Formula & Space group & Method & VB spin splitting [meV] \\
\hline
SrBi$_{13}$Mo$_3$Pd$_2$O$_{21}$ & Pnma, No. 62 & ML-r²SCAN + SOC & 0.00 \\